A fitted model's guesses for possibly hypothetical materials.

With ML-r²SCAN, we obtain for the a-Al2O3/RuNb interface (remark: a learned potential made the glass) a W_sep (unrelaxed) of 2.45 J/m^2.
Calculations on InGaAs2(100) (P-4m2) [zincblende (110)] grown on PtAl(110) (P213) with ML-r²SCAN+rVV10 (remark: this method failed a lab check) yield a work of separation per unit area of 1.84 J/m^2.
With ML-r²SCAN+rVV10, we obtain for amorphous SnO2-doped ZnO (19 mol% SnO2) (remark: a learned potential made the glass) a volumetric mass density of 5.89 g/cm³.
Calculations on amorphous Sn47S37Ga16 oxide with ML-r²SCAN (remark: a learned potential made the glass) yield a static relative permittivity εr of 9.6.
Calculations on β-In0.25Ga1.75O3/β-Al1.25Ga0.75O3 on β-Al1.25In0.25Ga0.5O3(010) with an ML model of a dielectric-dependent hybrid with spin–orbit coupling (remark: this method failed a lab check) yield a barrier height for electrons going from β-In0.25Ga1.75O3 to β-Al1.25Ga0.75O3 of 1.61 eV.
With ML-HSE06 with spin–orbit coupling, we obtain for the junction between ZnS0.5625Se0.125Te0.3125 and SiGe (Ge content 78.125%), strained to ZnSe (001) (remark: this method failed a lab check) a barrier height for electrons going from ZnS0.5625Se0.125Te0.3125 to Si0.21875Ge0.78125 of -0.13 eV.
With ML-r²SCAN with HSE06 band edges, we obtain for Y-site Zr (Zr_Y) in CaFe2O4-type strontium yttrium oxide (remark: further charges may be stable) an acceptor ionization energy (0/1-) of 5.25 eV.
Calculations on GaAs0.875Sb0.125/Al0.8125Ga0.1875As on In0.8125Al0.1875As(001) with ML-HSE06 with spin–orbit coupling (remark: this method failed a lab check) yield a barrier height for electrons going from GaAs0.875Sb0.125 to Al0.8125Ga0.1875As of 0.55 eV.
With ML-r²SCAN+D3, we obtain for a-Se49Ge46Si5 (remark: a learned potential made the glass) a form. energy of -0.13 eV per atom.
Calculations on the (100) surface of MnCu3 (Pmmn) with ML-r²SCAN yield an E_surf of 1.58 J/m^2.
With ML-r²SCAN, we obtain for CuGa2Se4(101) surface (I-4, no. 82) an E_surf of 0.39 J/m^2.
With ML-r²SCAN, we obtain for Y10NiCu3 (P63/mmc, no. 194) an E_f of -0.15 eV per atom.